compound  space group  system  functional  remark  result
tetragonal K₂MgH₄  I4/mmm  Al dopant on a Mg site  ML-r2SCAN with HSE06 band edges  further charges may be stable  (+1/0) defect level above the top of the valence band 3.95 eV
1L-MoSi₂N₄ in contact with Cu(100)  -  -  ML-r2SCAN+rVV10  -  work of adhesion W_adh for rigid separation 0.50 J m-2
triclinic K₃B₃S₁₀  P1̄  -  ML-DFT (r2SCAN)  -  modulus of rigidity (G) 9.5 GPa
tetragonal MgZn₃Sb₅P₃  P4/mbm  Sb-site vacancy  ML-DD-RSH-CAM  further charges may be stable  (+1/0) defect level above the top of the valence band 0.38 eV